Machine-learning estimates, not calculations

We ran surrogate hybrid DFT (HSE06) on interstitial Mn next to interstitial vanadium (V, which isn't a vacancy) in diamond cubic Si (space group Fd-3m) and found that its binding energy (positive if they attract) (between neutral defects) is 1.29 eV.

We ran ML-estimated hybrid DFT (HSE06) on the Cd–Al complex (Cd_{In}–Al_{In}) in bixbyite indium(III) oxide and found that its binding energy (positive if they attract) (Al_In(0) + Cd_In(-1) → Al_In–Cd_In(-1)) is 0.06 eV.

When Cl on Te's site next to Nb on Zn's site in ZnTe (space group F-43m) is calculated with ML-hybrid DFT (HSE06), the binding energy (positive if they attract) (Fermi level at the conduction band's bottom) is 0.3 eV.

When the H–Ta complex (H_{i}–Ta_{Ga}) in β-gallium(III) oxide (space group No. 12) is calculated with estimated hybrid DFT (HSE06), the binding energy (positive if they attract) (Ta_Ga(0) + H_i(+1) → Ta_Ga–H_i(+1)) is 0.14 eV.

When the vacancy–Au complex (V_{C}–Au_{Si}) in 4H-silicon carbide (space group No. 186) is calculated with ML-predicted hybrid DFT (HSE06), the binding energy (positive if they attract) (Au_Si(-1) + v_C(0) → Au_Si–v_C(-1)) is 3.97 eV.

We ran ML-hybrid DFT (HSE06) on the C–Ag complex (C_{i}–Ag_{Si}) in zinc blende SiGe (space group No. 216) (modeled as an ordered alloy) and found that its binding energy (positive if they attract) (Ag_Si(0) + C_i(+1) → Ag_Si–C_i(+1)) is 0.86 eV.

When the Na–F complex (Na_{i}–F_{O}) in alpha-quartz silica (space group No. 154) is calculated with ML-hybrid DFT (HSE06), the binding energy (positive if they attract) (F_O(-1) + Na_i(-1) → F_O–Na_i(-2)) is 0.1 eV.

We ran ML-estimated hybrid DFT (HSE06) on Ga on O's site next to In on Al's site in theta-Al2O3 (space group C2/m) and found that its binding energy (positive if they attract) (Ga_O(+3) + In_Al(0) → Ga_O–In_Al(+3)) is 0.48 eV.

When the In–C complex (In_{Zr}–C_{Zr}) in monoclinic zirconium dioxide is calculated with ML-estimated hybrid DFT (HSE06), the binding energy (positive if they attract) (Fermi level at the host's own trapped hole's level) is 0.57 eV.

When the Mo–C complex (Mo_{Ga}–C_{Ga}) in wurtzite gallium nitride is calculated with surrogate hybrid DFT (HSE06), the binding energy (positive if they attract) (C_Ga(+1) + Mo_Ga(+2) → C_Ga–Mo_Ga(+3)) is -0.01 eV.

We ran surrogate hybrid DFT (HSE06) on the Sn–B complex (Sn_{Al}–B_{Al}) in 2H-aluminum nitride and found that its binding energy (positive if they attract) (B_Al(0) + Sn_Al(+1) → B_Al–Sn_Al(+1)) is 0.21 eV.

We ran ML-predicted hybrid DFT (HSE06) on the Si–Mg complex (Si_{Ga}–Mg_{In}) in CuAu-type InGaAs2 (modeled as an ordered alloy) and found that its binding energy (positive if they attract) (Fermi level at the conduction band's bottom) is 0.27 eV.